Machine-learning estimates for real and hypothetical materials.

compound, method, Schottky barrier to the conduction band [eV]
TiAl(101) on SrSnO3(001) (orthorhombic perovskite structure), ML-r²SCAN+rVV10 with HSE06 band edges, -0.28
Mg(0001) on PbO(001) (litharge structure), ML-r²SCAN+rVV10 with HSE06 band edges, 0.79
Li(110) on LaAlO3(10−10) (rhombohedral perovskite structure), ML-r²SCAN+rVV10 with HSE06 band edges, 0.77
Co(0001) on top of LiAlO₂(100), ML-r²SCAN+rVV10 with HSE06 band edges, 2.54
Sn(100) on ZrO2-ended BaZrO3(001) (cubic perovskite structure), ML-r²SCAN+rVV10 with HSE06 band edges, 1.46
Ru(0001) on LaScO3(100) (orthorhombic perovskite structure), ML-r²SCAN+rVV10 with HSE06 band edges, 2.36
W(110) on SiC(110) (zinc blende structure), ML-r²SCAN+rVV10 with HSE06 band edges, 0.52
La(111) on Bi2O3(010) (bismite structure), ML-r²SCAN+rVV10 with HSE06 band edges, 0.84
W(110) on top of MgF₂(100), ML-r²SCAN+rVV10 with HSE06 band edges, 2.86
Pd(001) on top of polar orthorhombic hafnia-type HfO₂(100), ML-r²SCAN+rVV10 with HSE06 band edges, 2.47
Na(110) on top of β-gallia-type Ga₂O₃(100), ML-r²SCAN+rVV10 with HSE06 band edges, -0.23
Ir(111) on BaSO4(100) (baryte structure), ML-r²SCAN+rVV10 with HSE06 band edges, 3.94
Sc(0001) on top of BaSO₄(100), ML-r²SCAN+rVV10 with HSE06 band edges, 2.09
Ir(001) on top of corundum-type Ga₂O₃(0001), ML-r²SCAN+rVV10 with HSE06 band edges, 1.94
Re(0001) on top of PbO(001), ML-r²SCAN+rVV10 with HSE06 band edges, 0.61
Os(0001) on top of SrF₂(110), ML-r²SCAN+rVV10 with HSE06 band edges, 4.16
Tl(0001) on top of ZnTiO₃(10−14), ML-r²SCAN+rVV10 with HSE06 band edges, 0.88
V(110) on Bi2O3(010) (bismite structure), ML-r²SCAN+rVV10 with HSE06 band edges, 0.94
Zr(0001) on top of ZnO(11−20), ML-r²SCAN+rVV10 with HSE06 band edges, -0.20
Ir(001) on top of GaN(10−10), ML-r²SCAN+rVV10 with HSE06 band edges, 1.65
CoAl(110) on top of Sr-terminated SrHfO₃(010), ML-r²SCAN+rVV10 with HSE06 band edges, 2.54
Cu₃Au(111) on top of LaAlO₃(10−14), ML-r²SCAN+rVV10 with HSE06 band edges, 1.72
Fe(110) on top of YF₃(111), ML-r²SCAN+rVV10 with HSE06 band edges, 3.83
Ti(0001) on top of Al-terminated LiAlO₂(101), ML-r²SCAN+rVV10 with HSE06 band edges, 2.33